ML-r2SCAN+U predicts that Cu5Ta3O10 (C2/m) has an enthalpy of formation of -2.0 eV per atom.
ML-r2SCAN+rVV10 with HSE06 band edges gives Zr on S's site in Li4ZrS4 (C2/m) (in the growth that favours it most) (remark: further charges may be stable) an energy of defect formation with the Fermi level at the gap centre of 1.0 eV.
ML-hybrid DFT (HSE06) predicts that LiCuGe16Se16 (Pmc21) has a predicted VBM–CBM gap of 1.1 eV.
ML-DFT (r2SCAN) predicts that the (111) surface of SrAuO3 (Pm-3m) has a vacuum work function of 5.5 eV.
ML-r2SCAN+rVV10 with HSE06 band edges gives the InI (010) (Cmcm)/RbLuS2 (0001) (R-3m) interface a valence-band edge of InI above that of RbLuS2 of -0.8 eV.
an ML model of a dielectric-dependent hybrid+SOC gives the β-(Al0.375Ga0.625)2O3/β-Al1.25In0.5Ga0.25O3 interface, coherently strained to (−201)-oriented β-Ga2O3 (remark: this method failed a lab check) a conduction-band edge of β-Al1.25In0.5Ga0.25O3 above that of β-Al0.75Ga1.25O3 of 0.1 eV.
ML-r2SCAN with HSE06 band edges gives the C_O defect in BaSrYTaO6 (R3) (growth conditions most conducive to defect formation) (remark: further charges may be stable) an energy of defect formation with the Fermi level at the gap centre of 3.3 eV.
ML-DFT (r2SCAN) gives Ba3La2N4 (C2/c) an enthalpy of formation of -1.0 eV per atom.
ML-DFT (r2SCAN) predicts that Sc2MgZn8 (Cmmm) has a bulk modulus of 81 GPa.
ML-DFT (r2SCAN) gives Pt alloyed with La (T = 700 K) a ΔG_seg at grain boundaries of -1.4 eV.
ML-r2SCAN with HSE06's shift predicts that amorphous Zr0.56Si0.27Sc0.17OxNy (N/(N+O) = 0.5) (remark: a learned potential made the glass; this method failed a lab check) has a predicted Tauc band gap of 3.4 eV.
ML-r2SCAN+rVV10 predicts that amorphous Si0.7Ti0.23Zr0.07O2 (remark: a learned potential made the glass) has a modulus of elasticity of 65 GPa.
ML-r2SCAN+rVV10 gives Rh(111) on ZrC(001) (rock salt structure) (remark: this method failed a lab check) an interface separation energy of 3.6 J/m^2.
ML-r2SCAN+rVV10 predicts that K2SnCl6 (110) (Fm-3m) on a GaInP2 (100) (P-4m2) [zincblende (110)] substrate, fit 2 (remark: this method failed a lab check) has a work of separation per unit area of 0.4 J/m^2.
ML-r2SCAN with HSE06's shift gives amorphous Si0.92Hf0.08OxNy (N/(N+O) = 0.17) (remark: a learned potential made the glass; this method failed a lab check) a predicted Tauc band gap of 5.3 eV.
ML-hybrid DFT (HSE06) predicts that Ba2LuNbO6 (Fm-3m) has an εs of 45.
ML-DFT (r2SCAN) gives the (10-12) surface of Zr4Ge2CN (P-3m1) a vacuum work function of 3.4 eV.
ML-DFT (r2SCAN) gives the (110) face of RbNa2BN2 (I4/mmm) a surface energy σ of 0.5 J/m^2.
ML-r2SCAN, quasi-harmonic to first order gives Ga5Te4 (I4/m) a r²SCAN orientation-averaged coefficient of linear thermal expansion at room temperature of 20 ppm/°C.
ML-r2SCAN+rVV10 gives the VS2–1L-ZrS2 interface an unrelaxed W_sep of 0.3 J/m^2.
ML-r2SCAN+U+rVV10 predicts that SnVCl6 (P-31c) has a CBM effective mass of 1.1 m_0.
ML-DFT (r2SCAN) gives NaCaSnCl5 (Cm) an electronic part of the relative permittivity at the r²SCAN level of 3.2.
ML-r2SCAN with HSE06 band edges predicts that V4As3 on an AlGaN2 (10-10) substrate (remark: this method failed a lab check) has a barrier height ΦBn of 1.7 eV.
ML-DFT (r2SCAN) predicts that Zr5Al3C2 (Pmmn) has a resistivity ρ at 300 K of 66 μΩ cm.
ML-DFT (r2SCAN) predicts that SrCu2HfS4 (I222) (remark: without LO-TO splitting) has a maximum zone-center phonon frequency (no LO-TO splitting) of 369 1/cm.
ML-DFT (r2SCAN) gives SrScZn4 (P6/mmm) a bulk modulus of 57 GPa.
ML-r2SCAN+rVV10 gives the HgIn2Te4 bilayer (space group No. 186) (remark: this method failed a lab check) a separation energy per unit area of 0.29 J/m^2.
ML-DFT (r2SCAN) gives amorphous Ge23S53Te24 (remark: a learned potential made the glass) a static relative permittivity εr of 9.
ML-r2SCAN+rVV10 with HSE06 band edges predicts that the interface between Mg (0001) and Ti-terminated CaTiO3 (010) has a barrier height ΦBn of 0.1 eV.
ML-r2SCAN+U gives the (01-15) face of CuGaO3 (R-3) a surface energy σ of 1.3 J/m^2.
ML-r2SCAN+rVV10 with HSE06 band edges predicts that the TiN (100)–1L-GeS interface (remark: this method failed a lab check) has a barrier height ΦBn of 0.3 eV.
ML-DFT (r2SCAN) gives the (010) surface of BaSbO2At (Cmcm) (from the bulk band edges) a valence band maximum below the vacuum level of 5.8 eV.